| crystal | symmetry | theory | result |
|---|---|---|---|
| K2Sc2ZrTe6 | Cmc21 | ML-r2SCAN+rVV10 | hole effective mass m_p* 0.40 m₀ |
| monoclinic Y4Tl2Ni4WO16 | P2_1/c | ML-r2SCAN meta-GGA | hole effective mass m_p* 2.78 m₀ |
| orthorhombic Mg2GaAsN4 | Pmn2_1 | an ML model of a calculation of effective masses (r2SCAN on HSE06's structure, without spin-orbit coupling) | avg. m_h* 1.80 m₀ |
| orthorhombic CeClF2 | Cmcm | ML-r2SCAN+U | hole effective mass m_p* 37 m₀ |